# Properties predicted by machine learning for materials that may not exist

When amorphous SnO₂-WO₃-Ga₂O₃ (molar ratio 50.3:40.4:9.3) is calculated with ML-r2SCAN (remark: a learned potential made the glass), the static dielectric constant is 11.9. We ran ML-r2SCAN on amorphous Pt62Ge29Si9 oxide (remark: a learned potential made the glass) and found that its static dielectric constant is 10.0. When amorphous As20Ge23Te57 is calculated with ML-r2SCAN (remark: a learned potential made the glass), the static dielectric constant is 23.0. When amorphous As₅₂Se₃₁Te₁₇ is calculated with ML-r2SCAN (remark: a learned potential made the glass), the static dielectric constant is 15.2. When amorphous Se₄₄Fe₂₇Si₂₁As₈ is calculated with ML-r2SCAN (remark: a learned potential made the glass), the static dielectric constant is 11.3. We ran ML-r2SCAN on amorphous HfO₂-ZrO₂-TiO₂-BaO (molar ratio 37:26:21:16) (remark: a learned potential made the glass) and found that its static dielectric constant is 19.5. When amorphous Zn67Sn22Mg11 oxide is calculated with ML-r2SCAN (remark: a learned potential made the glass), the static dielectric constant is 13.4. When amorphous Ta₂O₅-ZnO-B₂O₃ (molar ratio 58.2:36.1:5.7) is calculated with ML-r2SCAN (remark: a learned potential made the glass), the static dielectric constant is 17.2.